Properties predicted by machine learning for real and hypothetical materials:

Sc6NiP2 (space group P-62m, hexagonal)
functional: ML-DFT-r2SCAN
normalized volume derivative of the magnetic moment, (V/M)(dM/dV): 0.3

Ta2CoH16C12Se2O6 (space group P-1, triclinic)
functional: ML-r²SCAN+rVV10
normalized volume derivative of the magnetic moment, (V/M)(dM/dV): 0.0

FeGe3S8 (space group R-3, rhombohedral)
functional: ML-DFT-r2SCAN
normalized volume derivative of the magnetic moment, (V/M)(dM/dV): 0.5

NiB2 (space group Pmmn, orthorhombic)
functional: ML-DFT-r2SCAN
normalized volume derivative of the magnetic moment, (V/M)(dM/dV): 3.7